Surrogate-model predictions

| formula | symmetry | system | functional | result |
|---|---|---|---|---|
| wurtzite GaN | P63mc | Na on Ga's site next to Se on N's site | ML-estimated hybrid DFT (HSE06) | binding energy (positive if they attract) (Na_Ga(0) + Se_N(+1) → Na_Ga–Se_N(+1)) 0.9 eV |
| beta-Si3N4 | P63/m | complex formed by the hydrogen interstitial and a lithium dopant on a silicon site (H_i–Li_Si) | surrogate hybrid DFT (HSE06) | binding energy (positive if they attract) (Li_Si(-3) + H_i(-1) → Li_Si–H_i(-4)) -1.09 eV |
| AlN | - | complex formed by an oxygen dopant on a nitrogen site and a boron dopant on an aluminum site (O_N–B_Al) | ML-estimated hybrid DFT (HSE06) | binding energy (positive if they attract) (between neutral defects) 0.9 eV |
| baddeleyite-type HfO2 | - | complex formed by the nickel interstitial and the copper interstitial (Ni_i–Cu_i) | ML-predicted hybrid DFT (HSE06) | binding energy (positive if they attract) (Cu_i(+2) + Ni_i(+2) → Cu_i–Ni_i(+4)) -0.71 eV |